ML-r²SCAN+U gives Pd3Co9O16 in P-4 a maximum local magnetic moment of 2.55 Bohr magnetons.